Every entry in this file is a machine-learned estimate of what the listed functional would return, not a calculated or measured result. Some random noise has been added.

According to ML-predicted hybrid DFT (HSE06), the trap binding energy (last interstitial only, all species neutral, positive if trapped) for the dopant-decorated vacancy BeV in Ge after capturing an extra Ti atom between lattice sites equals 3.2 eV.
The ML-predicted hybrid DFT (HSE06) number for the sequential binding energy (energy with which the preformed neutral cluster holds one further neutral interstitial) of an interstitial Cl atom trapped by the As3V complex in silicon (Si) is 2.9 eV.
ML-predicted DFT (r2SCAN) | Al at an interstitial site at the plane of contact between Yb3Ge5 (AlB2 type with ordered vacancies) and Si(111) (remark: an idealized interface) | segregation energy per atom (most stable interface position minus a position inside the semiconductor) | -1.27 eV
ML-predicted hybrid DFT (HSE06) puts the interstitial detachment energy (cost of moving the added interstitial far from the cluster, all species neutral) for an interstitial F atom held at a vacancy with two Be on neighbouring lattice sites in Si at about 2.9 eV.
This section concerns an O–O defect pair (O_P–O_i) in 3C-gallium phosphide, whose E_bind (energy released on pairing) for neutral defects in ML-predicted hybrid DFT (HSE06) is 1.6 eV.
For Si substituting for S next to H substituting for S (SiS–HS) in 2H-molybdenum disulfide (P6_3/mmc), the ML-predicted hybrid DFT (HSE06) pairing energy for neutral pair from neutral constituents (energy cost of separating the pair) is about 0.3 eV.
The E_bind (> 0 is attractive) for neutral defects for an interstitial ruthenium atom paired with an interstitial zirconium atom (Ru_i–Zr_i) in monoclinic hafnium oxide, according to ML-predicted hybrid DFT (HSE06), is about 0.1 eV.
As for the TiNi2Ga (relaxed from COD 1522461)/Si(001) interface with a single Na interstitial (remark: an idealized interface), the best-site segregation energy with ML-predicted DFT (r2SCAN) comes out at -0.7 eV.
If ML-predicted hybrid DFT (HSE06) is used for the complex formed by an interstitial zirconium atom and a substitutional iron dopant (Zr_i–Fe_Si) in diamond cubic Si, the resulting pair binding energy (neutral pair from neutral constituents, positive means attraction) is 2.3 eV.
If ML-predicted hybrid DFT (HSE06) is used for Ca at a substitutional site complexed with Mn at a substitutional site in α-germanium, the resulting binding energy (positive if they attract) (between neutral defects) is about 2.06 eV.
The ML-predicted DFT (r2SCAN) value of the interface segregation energy (lowest-energy interface site minus semiconductor bulk site) for one S atom in an interstitial position at the interface of amorphous SiO2 on SiGe3(001) (remark: an idealized interface; a learned potential made the glass) is -2.76 eV.
In ML-predicted hybrid DFT (HSE06), the binding energy for neutral defects (positive means attraction) associated with an aluminum interstitial adjacent to a sulfur interstitial (Al<sub>i</sub>–S<sub>i</sub>) in cubic boron arsenide (F-43m) is 1.55 eV.
ML-predicted DFT (r2SCAN) | one As atom in place of a host Si atom at the K/Si(001) interface (remark: an idealized interface) | bulk-to-interface segregation energy | -1.2 eV
The ML-predicted hybrid DFT (HSE06) result for the E_b for neutral defects (positive means attraction) of As on Si's site next to Mn on Ge's site in zinc-blende SiGe (F-43m, an ordered alloy) is 2.20 eV.
The ML-predicted r2SCAN+rVV10 work of separation for the Na(110)/LaAlO3(10-10) (rhombohedral perovskite structure) interface with an amount of H equivalent to 1.09 ML (remark: this method failed a lab check: a work of adhesion's change between two substrates) is 0.79 J m⁻².
